Q: What does ML-r2SCAN+rVV10 give for a WSi₂(110) contact to Sb₂Te₃ monolayer?
A: The unrelaxed separation energy per unit area is 1.38 J/m2.

Task: estimate the ML-r2SCAN+rVV10 result for monolayer SnS on HfTe2.
Answer: unrelaxed separation energy per unit area 0.30 J/m2